Estimated by a model fitted to DFT

## Cmcm ScSi(010) on R3c BiAlO3(11-20)
ML-predicted r²SCAN+rVV10 results
remark: this method failed a lab check: work of separation
work of separation: 2.76 J m⁻²

## orthorhombic Zr₃AlN(001) grown on cubic RhSi(111)
ML-predicted r²SCAN+rVV10 results
work of separation: 4.19 J m⁻²

## Pnma BaCl2(001) on P6322 BaAl2O4(0001)
ML-predicted r²SCAN+rVV10 results
work of separation: 1.09 J m⁻²

## C2/m TaSb2(10-1) on R-3c ZnCO3(10-14)
ML-predicted r²SCAN+rVV10 results
remark: this method failed a lab check: work of separation
work of separation: 0.35 J m⁻²

## Fd-3m HfMo2(110) on R-3m B6O(01-12)
ML-predicted r²SCAN+rVV10 results
remark: this method failed a lab check: work of separation
work of separation: 4.21 J m⁻²

## hexagonal Pt₂B(0001) grown on cubic Cu₃Au(111)
ML-predicted r²SCAN+rVV10 results
work of separation: 3.74 J m⁻²

## TiN(001) on NaTaO3(010) (orthorhombic perovskite structure)
ML-predicted r²SCAN+rVV10 results
remark: this method failed a lab check: a work of adhesion's change between two substrates
work of separation: 1.14 J m⁻²

## cubic ZrN(100) grown on cubic Sr₃SnO(100)
ML-predicted r²SCAN+rVV10 results
work of separation: 1.25 J m⁻²